Surrogate-model predictions

## wurtzite ZnO [P63mc], B on Zn's site next to interstitial Zn
ML-estimated DFT-HSE06 results
pair binding energy (positive = bound) for B_Zn (q = +1) + Zn_i (q = +2) → (B_Zn-Zn_i) (q = +3): -0.15 eV

## wurtzite GaN [P63mc], Ge on Ga's site next to Zn on Ga's site
surrogate DFT-HSE06 results
pair binding energy (positive = bound) for Ge_Ga (q = +1) + Zn_Ga (q = -1) → (Ge_Ga-Zn_Ga) (q = 0): 0.52 eV

## monoclinic ZrO2 [P21/c], F on O's site next to W on Zr's site
ML-predicted DFT-HSE06 results
remark: shallow levels aren't counted
(1+/0) charge transition level below the CBM: 0.71 eV

## MgO, B_i migration, q=+1
ML-DFT-HSE06 results
migration barrier: 2.15 eV

## HfSiO4 [I41/amd], Ge migration by the interstitial mechanism, zircon-type, charge +2
ML-DFT-HSE06 results
migration barrier: 0.74 eV

## AlN, Cl_N–Hf_Al center
ML-predicted DFT-HSE06 results
pair binding energy (positive = bound) for Fermi energy at the conduction band edge: 1.31 eV

## cubic C [Fd-3m], Mg_C–O_i center
estimated DFT-HSE06 results
pair binding energy (positive = bound) for Fermi energy at the conduction band edge: -0.49 eV

## monoclinic InGaZnO4 [P2/m], Ge_Zn–Re_In center, ordered arrangement of the alloy atoms
surrogate DFT-HSE06 results
pair binding energy (positive = bound) for Ge_Zn (q = +2) + Re_In (q = 0) → (Ge_Zn-Re_In) (q = +2): 0.02 eV

## anatase (TiO2), F_O–La_Ti center
estimated DFT-HSE06 results
remark: shallow levels aren't counted
(1+/0) charge transition level above the VBM: 0.97 eV

## β-Si3N4, Be_Si–Mg_Si center
ML-DFT-HSE06 results
remark: shallow levels aren't counted
(0/1−) charge transition level above the VBM: 0.86 eV

## Si, Al_i migration, q=-1
ML-DFT-HSE06 results
migration barrier: 1.03 eV

## monoclinic HfO2 [P2_1/c], Nb_Hf–Cr_i center
surrogate DFT-HSE06 results
pair binding energy (positive = bound) for Fermi energy at mid-gap: -0.06 eV